Formula & Symmetry & Functional & Lowest plasma frequency [eV] \\
\hline
Au9CaRu2 & I41/amd & ML-r²SCAN & 2.70 \\
PdRhSb2Sr & P4/nmm & ML-r²SCAN & 2.96 \\
Cr5NiIn4 & P4/mmm & ML-r²SCAN & 1.78 \\
AgTaZr2 & Pmmm & ML-r²SCAN & 3.76 \\
CoLa2Mn4Pt3 & P-4m2 & ML-r²SCAN & 1.74 \\
Y2HfCu6 & C2/m & ML-r²SCAN & 2.73 \\
Hf9N4O2 & P-1 & ML-r²SCAN & 2.25 \\
Al2Ca2Zn & C2/m & ML-r²SCAN & 2.90 \\